Surrogate-model predictions

* α-quartz SiO2 [P3221], one Cu atom in place of a host Si atom next to interstitial Cu: ML-predicted HSE06 defect-pair binding energy for Cu_Si(-3) + Cu_i(+1) → Cu_Si–Cu_i(-2) 3.63 eV
* zinc-blende GaAs, Nb(i) with charge +1: surrogate r2SCAN kinetic barrier to long-range diffusion 1.51 eV
* monoclinic HfO2, W at a site normally held by Hf next to a single P atom replacing Hf: ML-estimated HSE06 (remark: shallow levels aren't counted) transition level above valence band (+1/-1) 4.04 eV
* wurtzite GaN [P63mc], titanium atom occupying a gallium site beside rhenium on the gallium site: estimated HSE06 neutral-state association energy 0.61 eV
* α-quartz GeO2 [P3121], O vacancy next to a Ni_i interstitial: ML-estimated HSE06 binding energy (attraction positive) for v_O(0) + Ni_i(+2) → v_O–Ni_i(+2) 1.1 eV
* wurtzite AlN, complex of a germanium atom occupying an aluminum site and interstitial lithium: surrogate HSE06 energy lowering upon pairing, Ge_Al(-1) + Li_i(-1) → Ge_Al–Li_i(-2) 1.22 eV
* diamond cubic Si, Ag on Si's site next to P on Si's site: ML-HSE06 charge-conserving binding energy for Ag_Si(-1) + P_Si(+1) → Ag_Si–P_Si(0) 1.16 eV
* beta-Ga2O3 [C2/m], nearest-neighbour configuration of the Si-on-O substitution and one Cl atom in place of a host O atom: ML-estimated HSE06 (remark: shallow levels aren't counted) thermodynamic +1/-1 level above the valence band 3.25 eV
* rutile SnO2 [P42/mnm], P substituting for O paired with S in place of one O atom: ML-estimated HSE06 (remark: shallow levels aren't counted) depth of the 0/-1 level below the CBM 0.3 eV
* ZnSe [F-43m], +1 state of Nb on Zn moving with a neighbouring V_Zn, zinc-blende: surrogate HSE06 activation energy for migration 1.76 eV
* 4H-SiC, Cl_C substitutional defect adjacent to a single Sn atom replacing C: estimated HSE06 defect-pair binding energy for Cl_C(+1) + Sn_C(0) → Cl_C–Sn_C(+1) 0.22 eV
* hexagonal La2O3, vacancy-mediated Cl_O (V_O partner) in charge state -1: ML-predicted r2SCAN kinetic barrier to long-range diffusion 2.78 eV
* β-Si3N4, Sn on Si's site next to interstitial Si: surrogate HSE06 binding energy of the complex formed via Sn_Si(0) + Si_i(0) → Sn_Si–Si_i(0) 2.06 eV
* 3C-GaP, oxygen in place of one phosphorus atom beside lanthanum in place of one gallium atom: ML-estimated HSE06 (remark: shallow levels aren't counted) depth of the +1/0 level below the CBM 0.9 eV
* sinoite (Si2N2O), nearest-neighbour configuration of a single Ti atom replacing Si and C on the N sublattice: ML-predicted HSE06 binding energy (positive if they attract) (Fermi level at the valence band's top) -0.07 eV
* TaC, Te_C-V_C pair, rock-salt: ML-estimated r2SCAN migration enthalpy 4.5 eV